These calculated values have been blurred a little, so none is exact

α-Al2O3, nearest-neighbour pair of the O interstitial and Ge substituting for Al; approximate HSE06; energy gain upon Ge_Al(+1) + O_i(-2) → Ge_Al–O_i(-1) 1.44 eV
monoclinic ZrO2, +1 state of the F_O-V_O pair; approximate r2SCAN; migration enthalpy (within the (1 0 0) plane) 2.51 eV
bulk 2H-MoS2, C on S's site next to C on S's site; approximate HSE06; ε(-1/-2) measured down from the conduction band edge 0.97 eV
zinc-blende GaAs, Ga replacing an As atom beside a C atom occupying an As site; approximate HSE06; binding energy of the complex formed via C_As(-1) + Ga_As(0) → C_As–Ga_As(-1) 0.32 eV